## amorphous B54Ba46 oxide
ML-r²SCAN results
remark: a learned potential made the glass
static dielectric constant: 10.4

## amorphous 56.8HfO2–37.9ZnO–5.3Al2O3 (mol%)
ML-r²SCAN results
remark: a learned potential made the glass
static dielectric constant: 16.7